Machine-learning estimates for known or invented materials:

compound & symmetry & system & method & remark & result \\
\hline
Co(10-11) [P6$_{3}$/mmc] on an As$_{2}$Te$_{3}$(001) [C2/m] substrate & - & - & ML-r2SCAN+rVV10 & this method failed a lab check & work per unit area to separate the interface into two free surfaces 2.2 J/m² \\
Ba$_{3}$Ga$_{4}$Sb$_{4}$ & Immm & (121) surface plane & ML-r2SCAN+rVV10 & - & surface formation energy 0.5 J/m² \\
amorphous Ge30Si55Te15 & - & - & ML-r2SCAN meta-GGA & a learned potential made the glass & static relative permittivity 18 \\
Ta3W2B & Cmcm & (111) surface & ML-r2SCAN meta-GGA & - & workfunction 4.7 eV \\
CuSe$_{6}$Te$_{2}$TiV$_{3}$ & C2/m & - & ML-r2SCAN meta-GGA & - & resistivity ρ at 300 K 177 μΩ-cm \\
MgPd(110) [Pm-3m] contact on NdAlO$_{3}$(01-12) [R-3c], fit 3 & - & - & ML-r2SCAN+rVV10 with HSE06 band edges & this method failed a lab check; 4f levels left out & Φ$_{Bn}$ 2.2 eV \\
CrBa2O5 & Pbcn & - & ML-r2SCAN+rVV10 & - & enthalpy of formation -2.6 eV/atom \\
TiCr$_{2}$ in contact with AlP(001) & - & - & ML-r2SCAN with HSE06 band edges & this method failed a lab check & Φ$_{Bn}$ 0.6 eV \\
TiAl in contact with BAs(110) & - & - & ML-r2SCAN meta-GGA & - & interface energy E$_{int}$ 0.6 J/m² \\
InAlAs (75% In)/AlAsSb (56.25% Sb) heterojunction on a (110) In$_{0.75}$Al$_{0.25}$P$_{0.9375}$Sb$_{0.0625}$ substrate & - & - & ML-HSE06 + SOC & this method failed a lab check & valence-band edge of In$_{0.75}$Al$_{0.25}$As above that of AlAs$_{0.4375}$Sb$_{0.5625}$ -0.1 eV \\
amorphous Si57La20K12Zr11 oxide & - & - & ML-r2SCAN+rVV10 & a learned potential made the glass & modulus of elasticity 64 GPa \\
SnMg2Se4 & Pnma & (100) surface & ML-r2SCAN meta-GGA & - & ionization potential (IP) 6.5 eV \\
BaAl2Si2O8 & P-3 & - & ML-r2SCAN and r2SCAN+rVV10 & - & ε(0) 7 \\
tetragonal aluminum trichloride & P4/nmm, No. 129 & native Al interstitial (Al$_\text{i}$) & ML-HSE06 hybrid DFT & further charges may be stable & transition level ε(-1/0) measured from the VBM 5.1 eV \\
Nd$_{2}$O$_{7}$Si$_{2}$ & P2$_{1}$/c & - & ML-r2SCAN meta-GGA & without LO-TO splitting & highest-frequency Γ mode without LO–TO splitting 1088 cm^-1 \\
a-Hf$_{0.54}$Nb$_{0.2}$Ba$_{0.17}$Sc$_{0.09}$O$_{1.88}$ & - & - & ML-r2SCAN+rVV10 & a learned potential made the glass & modulus of elasticity 100 GPa \\